According to ML-r2SCAN, Zn2(AsO4)(OH) (P-1, #2) has an elastic constant (C33) of 110 GPa.
At the ML-r2SCAN level, BaMoAs2P2Pt5 (Immm, #71) shows a states at Fermi level of 0.397 per eV per atom.